Output of a DFT surrogate:

We ran ML-r2SCAN+rVV10 on YCuO₂(112̄2) deposited on actinium oxychloride (001) and found that its dipole potential step across the interface is -0.51 eV.
When Zn0.1875Mg0.8125Se/In0.6875Al0.3125As on InP(001) is calculated with ML-HSE06 + spin-orbit coupling, the predicted E_g(Zn₀.₁₈₇₅Mg₀.₈₁₂₅Se) is 3.24 eV.
We ran ML-r2SCAN+rVV10 on TlSn5Se6 (space group C2/m) and found that its real part of the dielectric function at 633 nm is 16.6.
We ran ML-r2SCAN+rVV10 on BaLa₃S₄ (space group Cmmm, no. 65) and found that its wavelength of the reflectance dip is 471 nm.
When Ca₄InP (space group P2/c, no. 13) is calculated with ML-DFT (r2SCAN), the total DOS at the Fermi energy is 0.214 per eV per atom.
When Ga₄InNi (space group P2₁/m, no. 11) is calculated with ML-DFT (r2SCAN), the dielectric loss factor ε″ at 633 nm wavelength is 32.7.
When a Hg_{Se} center in Br₂Hg₃Se₂ (space group I2₁3, no. 199) (at the allowed chemical potentials that minimize its formation energy) is calculated with ML-r2SCAN+rVV10 with HSE06 band edges (remark: further charges may be stable), the formation energy E_f of the defect with charge +1 for a Fermi level at the top of the valence band is -0.11 eV.
We ran ML-DFT (r2SCAN) on Sc2Mg2Ni (space group I4/mmm) and found that its bulk-to-shear modulus ratio is 1.78.